Surrogate-model predictions

Task: estimate the ML-HSE06 result for interstitial Cu beside a P_Si substitution in silicon.
Answer: association energy for P_Si(+1) + Cu_i(0) → P_Si–Cu_i(+1) 0.05 eV

Task: estimate the ML-estimated HSE06 result for a complex of chlorine at an arsenic site and an extra, interstitial oxygen atom in zinc-blende GaAs (F-43m).
Answer: energy released by the reaction Cl_As(0) + O_i(0) → Cl_As–O_i(0) 0.54 eV

Task: estimate the surrogate HSE06 result for Hf substituting for Zr paired with Li in place of one Zr atom in monoclinic ZrO2.
Answer: binding energy with the Fermi level at the conduction band's bottom 0.05 eV

Q: What does ML-estimated HSE06 give for substitutional copper on the yttrium sublattice next to sodium in place of one yttrium atom in bixbyite Y2O3?
A: The binding energy (positive if they attract) (Cu_Y(0) + Na_Y(-1) → Cu_Y–Na_Y(-1)) is 1.16 eV.